SrCdF4 [I41/a] | ML-r²SCAN + SOC | r2SCAN band gap with spin-orbit coupling 5.1 eV
Pb3(AsO4)2 [R-3m] | ML-r²SCAN + SOC | r2SCAN band gap with spin-orbit coupling 3.3 eV
ordered AlZn0.75Cd0.25PS [Cc] | ML-r²SCAN + SOC | r2SCAN band gap with spin-orbit coupling 2.4 eV
Cs3Na3AsS5I [Cc] | ML-r²SCAN + SOC | r2SCAN band gap with spin-orbit coupling 2.1 eV
KNaLiAs [P-1] | ML-r²SCAN + SOC | r2SCAN band gap with spin-orbit coupling 1.0 eV
CsRa2Ta3O10 [P4/mmm] | ML-r²SCAN + SOC | r2SCAN band gap with spin-orbit coupling 2.4 eV
C24H40N2O4 [P-1] | ML-r²SCAN + SOC | r2SCAN band gap with spin-orbit coupling 3.5 eV
Cs2Bi2(SO3)3F2 [Cm] | ML-r²SCAN + SOC | r2SCAN band gap with spin-orbit coupling 2.8 eV
KLaO2 [P-1] | ML-r²SCAN + SOC | r2SCAN band gap with spin-orbit coupling 4.1 eV
Ta2OsPdSn2 [I-42d] | ML-r²SCAN + SOC | r2SCAN band gap with spin-orbit coupling 0.9 eV
Lu3AgO6 [P-1] | ML-r²SCAN + SOC | r2SCAN band gap with spin-orbit coupling 1.1 eV
Ca2SiS4 [P21/c] | ML-r²SCAN + SOC | r2SCAN band gap with spin-orbit coupling 3.4 eV
Ba4Sr6Zr5Ge3O26 [I4/mmm] | ML-r²SCAN + SOC | r2SCAN band gap with spin-orbit coupling 4.2 eV
LaZrS2N [Pnma] | ML-r²SCAN + SOC | r2SCAN band gap with spin-orbit coupling 1.4 eV
Rb2AsSb [Cmcm] | ML-r²SCAN + SOC | r2SCAN band gap with spin-orbit coupling 0.7 eV
RbNb(PO4)2 [P-3m1] | ML-r²SCAN + SOC | r2SCAN band gap with spin-orbit coupling 2.9 eV
NiUO4 [C2/c] | ML-r²SCAN + SOC | r2SCAN band gap with spin-orbit coupling 1.2 eV
KMgPO4 [P21/c] | ML-r²SCAN + SOC | r2SCAN band gap with spin-orbit coupling 5.4 eV
Ba2CoSi2O6(SO4) [Pnma] | ML-r²SCAN + SOC | r2SCAN band gap with spin-orbit coupling 2.7 eV
Rb3AlP2 [P21/c] | ML-r²SCAN + SOC | r2SCAN band gap with spin-orbit coupling 1.4 eV
CaHgTe2 [P-421m] | ML-r²SCAN + SOC | r2SCAN band gap with spin-orbit coupling 0.6 eV
LiGeON [Pmmn] | ML-r²SCAN + SOC | r2SCAN band gap with spin-orbit coupling 3.4 eV
K2LiNpSe4 [P2/m] | ML-r²SCAN + SOC | r2SCAN band gap with spin-orbit coupling 0.5 eV
CuPtAlO4 [Imma] | ML-r²SCAN + SOC | r2SCAN band gap with spin-orbit coupling 0.7 eV